At the ML-HSE06 level, MgSn2Se4 in No. 5 shows a high-frequency dielectric constant of 7.52.

At the ML-r²SCAN level, NaBa3NpO6 in R-3c shows a hole eff. mass of 19.3 m_0.

According to ML-r2SCAN+rVV10, the (100) surface of Li3Si6SnGe2As9 in C2 (from the bulk band edges) has an ionization potential of 4.81 eV.

According to ML-r²SCAN, Mn3Y3Se8 in No. 12 has a B_0 of 54 GPa.